| Formula | Symmetry | Method | Reflectance (dip in reflectance) [%] |
|---|---|---|---|
| orthorhombic WCoZnRu | Pmmm | ML-r²SCAN | 54.8 |
| rhombohedral La5Al6Zn4Cu9Ni3 | R-3m | ML-r²SCAN | 49.8 |